{"formula": "AgBiW3O11", "sg": "#11", "case": "Er dopant on a Bi site, in the growth that favours it most", "xc": "ML-r²SCAN with HSE06 band edges", "remark": "further charges may be stable", "formation energy ΔE_f with the Fermi level at the center of the bandgap [eV]": 0.44}
{"formula": "ordered Ge0.75Si0.25O2", "sg": "#154", "case": "N interstitial", "xc": "an ML model of the study of a defect (r²SCAN, against HSE06's band edges)", "remark": "further charges may be stable", "E_form (mid-gap Fermi level, growth conditions favoring the defect) [eV]": 4.86}
{"formula": "SrHfN2", "sg": "#166", "case": "Sr interstitial, in the growth that favours it most", "xc": "ML-r²SCAN with HSE06 band edges", "remark": "further charges may be stable", "formation energy ΔE_f with the Fermi level at the center of the bandgap [eV]": 6.51}
{"formula": "BaRa2As2", "sg": "#164", "case": "C dopant on an As site, in the growth that favours it most", "xc": "ML-r²SCAN+rVV10 with HSE06 band edges", "remark": "further charges may be stable", "formation energy ΔE_f with the Fermi level at the center of the bandgap [eV]": 3.04}